Estimates, from a fitted model

For comparison, PdH2C6SO4 has an ML-estimated longitudinal sound velocity of 4.02 km/s. For comparison, CuFSe has an ML-estimated longitudinal sound velocity of 3.58 km/s.